Pt3CoLa2Ge4 [P-4m2] | ML-DFT-r2SCAN | formation enthalpy -0.92 eV/atom
Ru5Zr2MgB2 [P4/mbm] | ML-DFT-r2SCAN | formation enthalpy -0.53 eV/atom
In6W7Sc4 [Im-3m] | ML-DFT-r2SCAN | formation enthalpy 0.02 eV/atom
Nb2SnTe2 [P-3] | ML-DFT-r2SCAN | formation enthalpy -0.35 eV/atom
Sc4CoTeMo3P7 [Pnnm] | ML-r2SCAN+rVV10 | formation enthalpy -1.07 eV/atom
BaCu3As2 [C2/m] | ML-r2SCAN+rVV10 | formation enthalpy -0.50 eV/atom
KLi3Ni2Hg2F12 [Fm-3m] | ML-r2SCAN+U | formation enthalpy -2.42 eV/atom
CuGe4O5 [Pm] | ML-DFT-HSE06 | formation enthalpy -1.11 eV/atom